Machine-learning estimates, not calculations

When an extra H atom between lattice sites and an interstitial Mn atom on neighbouring sites in alpha-SnO is calculated with surrogate HSE06, the binding energy (positive if they attract) (between neutral defects) is 0.25 eV. When the first-neighbour pair formed by interstitial Ge and a single Sb atom replacing Si in SiGe, ordered as zinc blende (the real alloy is random) is calculated with ML-estimated HSE06, the binding energy (attraction positive) for Sb_Si(+1) + Ge_i(0) → Sb_Si–Ge_i(+1) is 0.05 eV. We ran ML-estimated HSE06 on an interstitial Na atom immediately neighbouring interstitial Co in zinc-blende ZnSe in F-43m and found that its binding energy (positive if they attract) (Co_i(0) + Na_i(+1) → Co_i–Na_i(+1)) is 0.09 eV. We ran ML-estimated HSE06 on Mo on Ga's site next to a vacancy of Ga in zinc-blende GaP in F-43m and found that its complex binding energy, Mo_Ga(+1) + v_Ga(-1) → Mo_Ga–v_Ga(0) is 1.17 eV. When diffusing Mn interstitials in charge state +3 in HfSiO4 in I41/amd (zircon-type) is calculated with ML-estimated HSE06, the activation energy for migration is 0.7 eV. When a complex of a Mn_La substitution and an extra, interstitial Cr atom in hexagonal La2O3 in P-3m1 is calculated with ML-HSE06 (remark: shallow levels aren't counted), the ε(+2/+1) − E_V is 2.22 eV. When Bi hopping via vacancies in SiC in P63mc (4H, on Si's site, paired with a vacancy of Si, charge -1) is calculated with estimated HSE06, the kinetic barrier to long-range diffusion is 4.47 eV. When Sb at a C site next to a C vacancy in diamond is calculated with ML-estimated HSE06, the equilibrium binding energy at the conduction band's bottom is 11.6 eV. When the 1NN complex of N at a site normally held by O with As occupying one O site in α-Al2O3 in R-3c is calculated with ML-estimated HSE06, the fixed-charge binding energy for As_O(+3) + N_O(+1) → As_O–N_O(+4) is 2.3 eV. We ran surrogate HSE06 on the first-neighbour pair formed by one O atom in place of a host F atom and an extra Mn atom between lattice sites in fluorite CaF2 (remark: shallow levels aren't counted) and found that its +2/+1 thermodynamic level (from VBM) is 3.59 eV. When N on the O site beside Cd in place of one Y atom in cubic Y2O3 in Ia-3 is calculated with estimated HSE06, the energy released by the reaction Cd_Y(-1) + N_O(+4) → Cd_Y–N_O(+3) is 2.56 eV. When a copper interstitial beside titanium at a hafnium site in monoclinic HfO2 is calculated with estimated HSE06, the complex binding energy with E_F at mid-gap is 0.41 eV. When a complex of a V_Si vacancy and a sodium atom at an interstitial site in diamond cubic Si is calculated with ML-estimated HSE06, the energy released by the reaction v_Si(-2) + Na_i(+1) → v_Si–Na_i(-1) is 1.32 eV. We ran ML-HSE06 on a nearest-neighbor pair of an extra, interstitial Li atom and substitutional Li on the Si sublattice in α-quartz SiO2 and found that its stabilization energy of the pair in Li_Si(0) + Li_i(+1) → Li_Si–Li_i(+1) is 1.41 eV. When the nearest-neighbour configuration of the Na interstitial and Sc occupying one Zr site in monoclinic ZrO2 is calculated with estimated HSE06 (remark: shallow levels aren't counted), the ε(+1/0) − E_V is 0.4 eV. When a complex of a vacancy on the scandium site and a manganese atom at an interstitial site in bixbyite Sc2O3 is calculated with surrogate HSE06 (remark: shallow levels aren't counted), the charge transition level (+2/+1) below the conduction band minimum is 4.38 eV. When interstitial Ni in the first coordination shell of Ca substituting for Ga in zinc-blende GaSb is calculated with surrogate HSE06, the binding energy for all-neutral constituents is 0.28 eV. We ran estimated HSE06 on an O_i interstitial beside Sc on the Mo site in bulk 2H-MoS2 (remark: shallow levels aren't counted) and found that its -1/-2 thermodynamic level (from VBM) is 0.79 eV. When Cr(i)(+3) in cuprite Cu2O is calculated with ML-estimated r2SCAN, the migration energy is 0.89 eV. When As on O's site next to interstitial O in rock-salt MgO is calculated with ML-estimated HSE06, the energy released by the reaction As_O(+2) + O_i(0) → As_O–O_i(+2) is 1.93 eV. When the Br_N-C_N complex in β-Si3N4 is calculated with ML-predicted HSE06, the binding energy (attraction positive) for Br_N(+2) + C_N(-1) → Br_N–C_N(+1) is 1.53 eV. When Br on interstitial sites carrying total charge +3 in wurtzite GaN is calculated with surrogate r2SCAN, the long-range migration barrier is 1.35 eV. When a complex of Sc in place of one Si atom and Y at a Si site in Si2N2O in Cmc21 is calculated with ML-predicted HSE06, the fixed-charge binding energy for Sc_Si(0) + Y_Si(+1) → Sc_Si–Y_Si(+1) is 0.8 eV. We ran ML-r2SCAN on Ba migration by the vacancy mechanism in NiSi in Pnma (orthorhombic, on Ni's site, paired with a vacancy of Ni) and found that its migration barrier is 2.71 eV. We ran estimated HSE06 on a nearest-neighbor pair of lutetium in place of one zirconium atom and an In_Hf substitution in HfZrO4 in Pc (an ordered alloy) and found that its fixed-charge binding energy for In_Hf(+1) + Lu_Zr(0) → In_Hf–Lu_Zr(+1) is 0.82 eV. We ran ML-HSE06 on the Se_O-H_i complex in beta-Ga2O3 and found that its binding energy when E_F lies at the conduction band's bottom is 0.04 eV. We ran ML-estimated HSE06 on the I_O-Ta_Zr complex in zircon-type ZrSiO4 (remark: shallow levels aren't counted) and found that its +2/+1 ionization level above the VBM is 4.43 eV. We ran surrogate HSE06 on Ta on Zn's site next to interstitial O in wurtzite ZnO and found that its binding energy (positive if they attract) (Fermi level at the conduction band's bottom) is 0.68 eV. When an As atom occupying an In site paired with a missing In atom in c-In2O3 is calculated with ML-estimated HSE06, the binding energy associated with As_In(+2) + v_In(-3) → As_In–v_In(-1) is 2.76 eV. When an In atom occupying an Al site paired with an Al vacancy in wurtzite AlN in P63mc is calculated with ML-predicted HSE06 (remark: shallow levels aren't counted), the E(-2/-3) − E_VBM is 2.86 eV. When the Li_Ga substitutional defect and one H atom in an interstitial position side by side in zinc-blende GaAs in F-43m is calculated with surrogate HSE06 (remark: shallow levels aren't counted), the 0/-1 level below the conduction band minimum is 1.33 eV. When a carbon atom occupying an oxygen site paired with zirconium replacing a titanium atom in rutile TiO2 is calculated with estimated HSE06, the binding energy (positive if they attract) (Fermi level at mid-gap) is 0.06 eV.